{"formula": "VBaSe4", "sg": "P-1, #2", "case": "at T = 300 K", "xc": "ML-r2SCAN+rVV10", "monoisotopic lattice thermal conductivity [W/m-K]": 0.85}